These calculated values have been blurred a little, so none is exact

wurtzite GaN, Fe on Ga's site next to O on N's site
functional: approximate HSE06
ε(+1/0) measured down from the conduction band edge: 1.19 eV

MgO [Fm-3m], Ga_Mg substitution paired with a vacant oxygen site
functional: approximate HSE06
thermodynamic +1/0 level above the valence band: 5.46 eV

zinc-blende GaP [F-43m], N-on-P substitution in the first coordination shell of substitutional Si on the Ga site
functional: approximate HSE06
transition level above valence band (+1/0): 2.1 eV

germanium, As atom occupying a Ge site paired with a N_Ge substitution
functional: approximate HSE06
binding energy when E_F lies at the valence band's top: 0.27 eV

α-quartz SiO2, Al on Si's site next to As on Si's site
functional: approximate HSE06
complex binding energy for total charge 0: 1.3 eV

tetragonal SrTiO3, Al_Ti-Na_Sr pair
functional: approximate HSE06
remark: sensitive to the host's soft mode; the perfect host can distort, which the reference lacks; the host may rearrange around Al_Ti–Na_Sr(0)
thermodynamic 0/-2 level above the valence band: 0.56 eV

wurtzite AlN, substitutional S on the N site adjacent to Hf occupying one Al site
functional: approximate HSE06
position of the +1/0 level above the VBM: 4.22 eV

SnO2 [P42/mnm], mobile interstitial N carrying total charge +3, rutile
functional: approximate r2SCAN
energy barrier for diffusion (excluding formation) (along [0 0 1]): 0.58 eV

3C-SiC, B occupying one Si site next to P substituting for Si
functional: approximate HSE06
binding energy (positive if they attract) (between neutral defects): 2.72 eV

monoclinic HfO2, C_O-Nb_Hf complex
functional: approximate HSE06
transition level above valence band (-1/-2): 5.13 eV

monoclinic ZrO2, Ti at a Zr site
functional: approximate HSE06
remark: the host may rearrange around Ti_Zr(+2)
location of ε(+2/+1) above the valence band edge: 0.4 eV

theta-Al2O3, Si on the Al site next to a vacant Al site
functional: approximate HSE06
remark: the host may rearrange around Si_Al–v_Al(0)
neutral-state association energy: 5.55 eV

β-Ga2O3, nearest-neighbour pair of Zn substituting for Ga and substitutional Li on the Ga site
functional: approximate HSE06
-1/-2 level, VBM-referenced: 1.76 eV

orthorhombic Si2N2O, nearest-neighbor pair of O at a N site and N at an O site
functional: approximate HSE06
neutral-state association energy: 3.97 eV

hexagonal La2O3, Si_La substitutional defect next to the Ge_La substitutional defect
functional: approximate HSE06
charge-conserving binding energy for Ge_La(-3) + Si_La(+1) → Ge_La–Si_La(-2): 0.49 eV

bixbyite Y2O3, N on the O site next to a H atom at an interstitial site
functional: approximate HSE06
energy released by the reaction N_O(+3) + H_i(+1) → N_O–H_i(+4): -0.42 eV

HfZrO4 [Pc], first-neighbour pair formed by a single W atom replacing Hf and a single La atom replacing Hf, an ordered alloy
functional: approximate HSE06
remark: some electrons of La_Hf–W_Hf(-4) may be the host's own; some electrons of La_Hf–W_Hf(-5) may be the host's own; La_Hf–W_Hf(-5) may not be converged
thermodynamic charge transition level (-4/-5) from the valence band: 5.17 eV

C [Fd-3m], Al_C-Si_C complex
functional: approximate HSE06
charge-conserving binding energy for Al_C(+1) + Si_C(0) → Al_C–Si_C(+1): 1.04 eV

InGaZnO4 [P2/m], N_O-Si_Ga complex, an ordered alloy
functional: approximate HSE06
remark: the host may rearrange around N_O(+2)
charge-conserving binding energy for N_O(+2) + Si_Ga(+1) → N_O–Si_Ga(+3): -0.01 eV

zinc-blende BAs, nearest-neighbour configuration of the As_B substitutional defect and Be occupying one B site
functional: approximate HSE06
(0/-1) level measured from the valence band maximum: 1.92 eV

bulk 2H-WSe2, N on Se's site next to a vacancy of W
functional: approximate HSE06
remark: N_Se–v_W(0) is lower with its parts further apart; at or just beyond a band edge in HSE06
+1/0 thermodynamic level below the CBM: 1.23 eV

zircon, ZrSiO4, substitutional Al on the Si sublattice paired with N in place of one O atom
functional: approximate HSE06
remark: the host may rearrange around Al_Si–N_O(+2)
transition level above valence band (+2/-1): 2.61 eV

β-Si3N4 [P63/m], Mg on Si's site next to a vacancy of N
functional: approximate HSE06
defect-pair binding energy for Mg_Si(-2) + v_N(-1) → Mg_Si–v_N(-3): -0.5 eV

CaF2 [Fm-3m], La_Ca substitutional defect in the first coordination shell of La on the Ca sublattice
functional: approximate HSE06
remark: the host may rearrange around La_Ca–La_Ca(-1); the host may rearrange around La_Ca(-1)
pair binding energy (La_Ca(-1) + La_Ca(0) → La_Ca–La_Ca(-1)): 1 eV

bixbyite In2O3, nearest-neighbor pair of a Mo atom occupying an In site and a Ga_In substitution
functional: approximate HSE06
association energy for Ga_In(0) + Mo_In(+2) → Ga_In–Mo_In(+2): 0.25 eV

wurtzite ZnO, tin substituting for zinc beside an indium atom occupying a zinc site
functional: approximate HSE06
binding energy (positive if they attract) (between neutral defects): 0.2 eV

wurtzite BeO [P63mc], F on the O sublattice directly beside a single B atom replacing Be
functional: approximate HSE06
remark: B_Be–F_O can rearrange into a lower defect
binding energy (positive if they attract) (between neutral defects): 3.41 eV

zircon-type HfSiO4, P on Si's site next to interstitial H
functional: approximate HSE06
neutral binding energy: 3.88 eV

zinc-blende ZnS, 1NN complex of the Al_Zn substitutional defect with substitutional Al on the Zn site
functional: approximate HSE06
binding energy, neutral complex from neutral partners: -0.45 eV

zinc-blende GaAs, first-neighbour pair formed by Cu substituting for Ga and Sn substituting for Ga
functional: approximate HSE06
remark: at or just beyond a band edge in HSE06
+1/0 level, VBM-referenced: 0.1 eV

bixbyite Sc2O3, Al_int^+3
functional: approximate HSE06
rate-limiting migration barrier (in all three dimensions): 1.81 eV

Y3Al5O12 [Ia-3d], vacancy-assisted Cl on O sites (with V_O) in the +1 charge state, garnet
functional: approximate r2SCAN
remark: At the highest saddle the closed shell isn't the lowest electronic state
migration energy (in all three dimensions): 3.51 eV